bilayer As2GeO6 was studied in ML-r2SCAN+rVV10 (remark: this method failed a lab check), where its work of separation equals 0.379 J/m².

Within ML-DFT (r2SCAN), amorphous S68Y19Na13 oxide (remark: a learned potential made the glass) is found to have a static dielectric constant of 6.78.